| Compound | Symmetry | Theory | Vibrational free energy (1000 K) [meV/atom] |
|---|---|---|---|
| Hg2TeO4 | P21/c | ML-r2SCAN | -338 |
| HfCoO₄ (hafnium cobalt oxide) | I4₁22, tetragonal | ML-r²SCAN+U | -198 |
| La3Sc3Cr2O12 | Ia-3d | ML-r²SCAN+U | -216 |
| LiAlS2 | I-42d | ML-r²SCAN+rVV10 | -255 |
| NiPt₂O₄ (nickel platinum oxide) | Ama2, orthorhombic | ML-r2SCAN | -212 |
| AgPtAsS₂ | Cmc2₁, orthorhombic | ML-r2SCAN | -385 |
| yttrium oxytungstate (Y₂WO₆) | P4₂/mnm, tetragonal | ML-r2SCAN | -229 |
| Ba₃RaGe₄O₁₂ | R3̄m, rhombohedral | ML-r2SCAN | -250 |
| Sb₃Cu₂Ni₂P₄ | P3̄m1, trigonal | ML-r2SCAN | -372 |
| Ba₄BeZnAs₄ (barium beryllium zinc arsenide) | Cmc2₁, orthorhombic | ML-r²SCAN+rVV10 | -469 |
| Lu₃MgZrN₅ (lutetium magnesium zirconium nitride) | Cm, monoclinic | ML-r2SCAN | -241 |
| MgCoO₃ (magnesium cobalt oxide) | P1̄, triclinic | ML-r²SCAN+U | -141 |
| scandium dioxide (ScO₂) | R3̄m, rhombohedral | ML-r²SCAN+U+rVV10 | -180 |
| Sr₄BiAsO | I4mm, tetragonal | ML-r²SCAN+rVV10 | -469 |
| MgSr₄Te₅ (magnesium strontium telluride) | I4/mmm, tetragonal | ML-r²SCAN+rVV10 | -523 |
| Ga₃TeS₂ | P3̄m1, trigonal | ML-r²SCAN+rVV10 | -395 |